Values estimated by a neural network for known or invented materials (not simulated directly)

GdSI in Pbca, (010) surface | ML-DFT-r2SCAN | ionization potential 6.68 eV
glassy Ta$_{0.95}$Zn$_{0.05}$O$_{x}$ | ML-r2SCAN+rVV10 (remark: a learned potential made the glass) | dens. 7.48 g cm⁻³
glassy silicon aluminum boron oxynitride (Si$_{0.59}$Al$_{0.33}$B$_{0.08}$O$_{0.584}$N$_{0.807}$) | ML-r2SCAN+rVV10 (remark: a learned potential made the glass) | E-modulus 182 GPa
hexagonal Al$_{3}$Nb$_{2}$Te$_{4}$ in P6$_{3}$/mmc, #194 | ML-DFT-PBEsol | G 21.3 GPa